However they are worded, all statements below give machine-learned estimates of the named method's results, not calculations or measurements. Some random noise has been added.

At the surrogate r2SCAN level, the bulk-to-interface segregation energy for the Be-on-Si substitution at the plane of contact between Pt and SiGe(110) (remark: an idealized interface) is -0.4 eV.
The relaxed separation work for Ir(111) on Al-ended Ti3AlC2(0001) (312 MAX structure) with O at a coverage of 0.44 ML trapped beneath the film (remark: this method has passed no lab check, and failed one on pairs that react), according to surrogate r2SCAN+rVV10, is about 4.13 J/m2.
In surrogate r2SCAN, the impurity-modified work of separation associated with the Bi(0001)/BaO-ended BaTiO3(001) (cubic perovskite structure) interface with a sheet density of 1.2e15 S atoms per cm² (remark: not checked against measurements) is 0.19 J/m².
Here the complex binding energy (sum of the two neutral formation energies minus that of the neutral pair) for Ta at a site normally held by Si adjacent to Mg substituting for Ge in SiGe, ordered as zinc blende (the real alloy is random) is given by surrogate HSE06 as 2.6 eV.
Result for an interface between VN and Si(110) containing Bi at a site normally held by Si (remark: an idealized interface), surrogate r2SCAN level, segregation energy (dopant energy at the best interface site minus that inside the semiconductor): -1.00 eV.
For the first-neighbour pair formed by one Zr atom in place of a host Si atom and the Ge monovacancy in SiGe, ordered as zinc blende (the real alloy is random), surrogate HSE06 gives the pair binding energy (energy of the isolated neutral defects minus that of the neutral pair) as about 2.56 eV.
The surrogate r2SCAN result for the segregation energy per dopant atom of Au at an interstitial site at the Ge(110) face beneath a layer of LaGe (remark: an idealized interface) is about -2.95 eV.
Evaluating the segregation energy (final minus initial energy as the dopant leaves the semiconductor interior for the best interface site) for C occupying one Si site at the boundary between Si(110) and a film of PtSn (remark: an idealized interface) with surrogate r2SCAN gives about -0.86 eV.
Question: For the GdSi (FeB type)/SiGe(110) heterointerface hosting Al on a host lattice site (remark: an idealized interface), what is the bulk-to-interface transfer energy (dopant energy at the best interface site minus that in the semiconductor) in surrogate r2SCAN? Answer: -0.47 eV.
Question: For Os(0001) in contact with PdCoO2(01-12) (delafossite structure) across an interface containing N at a coverage of 3/4 ML (remark: not checked against measurements), what is the relaxed separation work in surrogate r2SCAN? Answer: 0.1 J/m2.
What does surrogate r2SCAN+rVV10 give for the work of separation (relaxed separated slabs minus the joined interface, per unit area, with the impurity on its preferred side) of the K(110)/TiAl-ended antiperovskite-type Ti3AlC(001) interface after the addition of a sheet density of 1.1e15 Mn atoms per cm² (remark: this method has passed no lab check, and failed one on pairs that react)? about 1.06 J/m2.
